Rough figures, taken from calculations and perturbed at random.

The approximate HSE06+SOC hole barrier from the first layer into the second for a MgSe0.75Te0.25/AlSb heterostructure, (110) orientation, at the in-plane lattice constant of InAs is -1.90 eV.
This section concerns a GaAs0.625Sb0.375/In0.25Al0.1875Ga0.5625As0.6875Sb0.3125 heterostructure, (001) orientation, at the in-plane lattice constant of InAs0.0625P0.9375, whose hole barrier from the first layer into the second in approximate HSE06+SOC is about 0.12 eV.
Estimated hole barrier from the first layer into the second for an Al0.0625Ga0.9375P/Al0.5625Ga0.4375P heterostructure, (001) orientation, at the in-plane lattice constant of GaP (approximate HSE06+SOC): about 0.5 eV.
The hole barrier from the first layer into the second for an AlAs0.125Sb0.875/GaSb heterostructure, (001) orientation, at the in-plane lattice constant of InAs, according to approximate HSE06+SOC, is about -0.67 eV.
For an InAs0.625P0.375/In0.4375Ga0.5625As heterostructure, (001) orientation, at the in-plane lattice constant of InP, we find the approximate HSE06+SOC hole barrier from the first layer into the second to be -0.2 eV.
Density functional theory with approximate HSE06+SOC puts the hole barrier from the first layer into the second for an In0.375Al0.625P/In0.4375Ga0.5625P heterostructure, (110) orientation, at the in-plane lattice constant of GaAs at about -0.23 eV.
Density functional theory with approximate HSE06+SOC puts the hole barrier from the first layer into the second for an In0.5625Ga0.4375As0.125P0.875/Al0.75Ga0.25As0.6875P0.3125 heterostructure, (110) orientation, at the in-plane lattice constant of GaAs at 0.23 eV.
For a system consisting of a β-Al0.75In0.5Ga0.75O3/β-Al0.75In0.25GaO3 heterostructure, (−201) orientation, at the in-plane lattice constant of β-Ga2O3 (remark: this method failed a lab check: barrier for holes), the approximate dielectric-dependent hybrid+SOC hole barrier from the first layer into the second is about 0.2 eV.
In approximate dielectric-dependent hybrid+SOC, the hole barrier from the first layer into the second associated with a K0.5Na0.5TaO3/CaHfO3 heterostructure, (001) orientation, at the in-plane lattice constant of SrTiO3 is 0.08 eV.
We report the approximate HSE06+SOC hole barrier from the first layer into the second for an In0.125Al0.875As/In0.875Ga0.125As0.125P0.875 heterostructure, (001) orientation, at the in-plane lattice constant of GaAs as about -0.34 eV.
This section concerns a GaAs/Al0.6875Ga0.3125As0.5625P0.4375 heterostructure, (001) orientation, at the in-plane lattice constant of GaAs, whose hole barrier from the first layer into the second in approximate HSE06+SOC is 0.3 eV.
In approximate dielectric-dependent hybrid+SOC, the hole barrier from the first layer into the second associated with a KNb0.25Sb0.75O3/YInO3 heterostructure, (001) orientation, at the in-plane lattice constant of YInO3 is about -0.6 eV.
The value we adopt for the approximate HSE06+SOC hole barrier from the first layer into the second of a Hg0.5625Zn0.4375S0.4375Se0.5625/Cd0.9375Mg0.0625S heterostructure, (001) orientation, at the in-plane lattice constant of Cd0.9375Mg0.0625S is 0.60 eV.
Turning to an In0.8125Ga0.1875As/InAs heterostructure, (001) orientation, at the in-plane lattice constant of GaP0.1875Sb0.8125, the approximate HSE06+SOC hole barrier from the first layer into the second amounts to -0.26 eV.
Using approximate HSE06+SOC, we find that the hole barrier from the first layer into the second for a ZnS0.9375Te0.0625/ZnS0.5625Se0.4375 heterostructure, (001) orientation, at the in-plane lattice constant of Hg0.1875Zn0.8125S is 0.02 eV.
The table lists the approximate HSE06+SOC hole barrier from the first layer into the second for a Hg0.5Mg0.5S/Cd0.125Mg0.875S heterostructure, (001) orientation, at the in-plane lattice constant of InP as about 0.83 eV.
